A fitted model's guesses (not calculations).

## SrI2 (Pbca), (110) surface, from the bulk band edges
ML-r2SCAN+rVV10 results
ionization potential: 6.72 eV

## I2O6Pb3Te2 (Cm, monoclinic)
ML-DFT-HSE06 results
electronic permittivity: 5.18

## Br3RbZn(11-20) (P63/mmc, hexagonal), from the bulk band edges
ML-DFT-HSE06 results
ionization potential: 7.20 eV

## KGaH4 (Pnma)
ML-DFT-r2SCAN results
electronic permittivity: 2.61

## MgSeO4·H2O(011) (C2/c, monoclinic), from the bulk band edges
ML-DFT-HSE06 results
ionization potential: 9.42 eV

## Pd3Zn5 (Cmmm, orthorhombic)
ML-DFT-r2SCAN results
resistivity at 300 K: 7.4 μΩ cm

## Ca3MgS3Te9Zn8 (P4/mmm, tetragonal)
an ML model of an optimally tuned hybrid with spin-orbit coupling results
estimated band gap: 1.97 eV

## O7Sr4 (C2/m, monoclinic)
ML-DFT-HSE06 results
formation energy: -2.06 eV per atom

## LaRhSn (Pnma, orthorhombic)
ML-DFT-r2SCAN results
bulk modulus: 95 GPa

## O13Sr5Ti5 (P-1, triclinic)
ML-DFT-PBEsol results
formation energy: -3.09 eV per atom

## Rb3Sb2Sc(130) (Ibam, orthorhombic)
ML-r2SCAN+rVV10 results
surface energy: 0.33 J/m²

## SeSnZr2 (P63/mmc, hexagonal), neutral Sn vacancy, tin-rich environment
ML-DFT-r2SCAN results
formation energy: 2.43 eV

## amorphous As37P63
ML-r2SCAN+rVV10 results
remark: a learned potential made the glass
formation energy: 0.10 eV/atom

## AlLiS4Si(110) (P-42c, tetragonal)
ML-r2SCAN+rVV10 results
ionization potential: 6.35 eV

## As2BCs3 (C2/c, monoclinic), C dopant on an As site
ML-DFT-HSE06 results
remark: further charges may be stable
transition level above valence band (0/-1): 1.19 eV

## PdRh2Si3 (P1, triclinic)
ML-DFT-r2SCAN results
bulk modulus: 188 GPa

## Ge3MnO4 (I212121, orthorhombic)
ML-DFT-r2SCAN results
electronic permittivity by r2SCAN: 5.31

## CaMgGa4 (Immm)
ML-DFT-r2SCAN results
bulk modulus: 56 GPa

## ReO3 on α-Ga2O3(0001)
ML-r2SCAN with HSE06 band edges results
remark: this method failed a lab check
electron barrier: 2.81 eV

## melilite-type strontium zinc silicate
ML-r2SCAN+U and HSE06 results
static dielectric constant: 8.2

## sillenite bismuth silicon oxide, Cl dopant on an O site, optimal growth conditions for forming the defect
ML-r2SCAN with HSE06 band edges results
remark: further charges may be stable
formation energy with Fermi level in mid gap: 1.01 eV

## Y5Co5Pd6 (P31m), (11-22) surface
ML-DFT-r2SCAN results
work function: 3.48 eV

## Pb(100)/1L-Bi2Se3 contact
ML-r2SCAN+rVV10 results
unrelaxed work of separation: 0.41 J/m²

## Ga2S4Sb(210) (P4/nnc, tetragonal)
ML-r2SCAN+rVV10 results
ionization potential: 5.94 eV

## NaInSe2 (R-3m)
ML-r2SCAN+rVV10, without spin-orbit coupling, averaged at 300 K, over all directions results
mean hole mass: 0.92 mₑ

## CuAu(101) on Al-ended LiAlO2(101) (γ-LiAlO2 structure)
ML-r2SCAN+rVV10 results
remark: this method failed a lab check
work of separation: 1.16 J/m²

## In2Te5Zn2 (Fddd, orthorhombic), Te vacancy
ML-r2SCAN with HSE06 band edges results
remark: further charges may be stable
transition level above valence band (+1/0): 0.42 eV

## amorphous Si94O6 (2.335 g/cc)
ML-DFT-r2SCAN results
remark: a learned potential made the glass
static dielectric constant: 16.1

## Al3FeO6 (P-1, triclinic), Fe vacancy
ML-r2SCAN with HSE06 band edges results
remark: further charges may be stable
transition level above valence band (0/-1): 1.88 eV

## Fe2NiO12Ti3Zn3 (P-3, trigonal)
ML-r2SCAN+U results
formation energy: -2.32 eV per atom

## S2SnSr(010) (P21/c, monoclinic), from the bulk band edges
ML-DFT-HSE06 results
ionization potential: 4.15 eV

## ScIn7P8 (Cm), Sc on In's site, in the growth that favours it most
ML-r2SCAN with HSE06 band edges results
remark: further charges may be stable
formation energy with Fermi level in mid gap: 0.97 eV